Surrogate-model predictions

[ML-estimated r2SCAN+rVV10] cubic HfN (100) on top of cubic Cr₃Si (100): work of separation per unit area = 4.1 J/m2
[ML-estimated r2SCAN+rVV10] I41md TaP(101) on Pm-3m YbHg(111): work of separation per unit area = 2.2 J/m2
[ML-estimated r2SCAN+rVV10] hexagonal NbB₂ (10-11) on top of trigonal SnS₂ (0001) (remark: this method failed a lab check: work of separation): work of separation per unit area = 0.9 J/m2
[ML-estimated r2SCAN+rVV10] tetragonal Ta₂Se (001) on top of cubic HfN (100): work of separation per unit area = 1.2 J/m2
[ML-estimated r2SCAN+rVV10] cubic Rh₂P (111) on top of tetragonal CoPt (100): work of separation per unit area = 3.1 J/m2
[ML-estimated r2SCAN+rVV10] V (110) coating on LiYF₄ (101) (scheelite type) (remark: this method failed a lab check: a work of adhesion's change between two substrates): interface separation energy = 0.8 J/m2
[ML-estimated r2SCAN+rVV10] R-3m HgIn(10-14) on P4/mmm MnPd(101): work of separation per unit area = 2.2 J/m2
[ML-estimated r2SCAN+rVV10] orthorhombic Ni₂Ge (100) on top of cubic SrCl₂ (110) (remark: this method failed a lab check: work of separation): work of separation per unit area = 0.6 J/m2
[ML-estimated r2SCAN+rVV10] hexagonal Ti (10-10) on top of cubic LaTe (100): work of separation per unit area = 2.1 J/m2
[ML-estimated r2SCAN+rVV10] I4/mcm Pt3Ge(101) on Fm-3m Pt(111): work of separation per unit area = 3.6 J/m2
[ML-estimated r2SCAN+rVV10] hexagonal WC (10-10) on top of orthorhombic LaInO₃ (100) (remark: this method failed a lab check: work of separation): work of separation per unit area = 1.9 J/m2
[ML-estimated r2SCAN+rVV10] cubic Rb₂Se (110) on top of orthorhombic Sb₂S₃ (100): work of separation per unit area = 0.5 J/m2
[ML-estimated r2SCAN+rVV10] Pm-3m ErMg(110) on P6/mmm ZrB2(0001): work of separation per unit area = 4.2 J/m2
[ML-estimated r2SCAN+rVV10] tetragonal AlInP₂ (112) [zincblende (110)] on top of cubic VFeSb (110): work of separation per unit area = 2.5 J/m2
[ML-estimated r2SCAN+rVV10] P63/mmc Dy(0001) on P42/mmc PtS(100) (remark: this method failed a lab check: work of separation): work of separation per unit area = 4 J/m2
[ML-estimated r2SCAN+rVV10] cubic BaNbO₃ (100) on top of cubic DyNiSb (100) (remark: this method failed a lab check: work of separation): work of separation per unit area = 1.9 J/m2
[ML-estimated r2SCAN+rVV10] tetragonal Cu₂WS₄ (001) on top of cubic Rb₂Se (110): work of separation per unit area = 0.3 J/m2
[ML-estimated r2SCAN+rVV10] orthorhombic SrHfO₃ (001) on top of orthorhombic CaZrO₃ (100): work of separation per unit area = 3.2 J/m2
[ML-estimated r2SCAN+rVV10] Fm-3m Al(100) on F-43m LuNiSb(110) (remark: this method failed a lab check: work of separation): work of separation per unit area = 2 J/m2
[ML-estimated r2SCAN+rVV10] hexagonal NbGe₂ (10-10) on top of tetragonal MnF₂ (100) (remark: this method failed a lab check: work of separation): work of separation per unit area = 1.3 J/m2
[ML-estimated r2SCAN+rVV10] orthorhombic CrB₄ (101) on top of hexagonal CuAlO₂ (10-10) (remark: this method failed a lab check: work of separation): work of separation per unit area = 1.1 J/m2
[ML-estimated r2SCAN+rVV10] CoAl (110) coating on C (110) (diamond structure) (remark: this method failed its lab check): interface separation energy = 4.7 J/m2
[ML-estimated r2SCAN+rVV10] cubic Pd (111) on top of cubic Th (111): work of separation per unit area = 4.7 J/m2
[ML-estimated r2SCAN+rVV10] hexagonal Hf₅Si₃ (0001) on top of cubic Ac (111): work of separation per unit area = 2.4 J/m2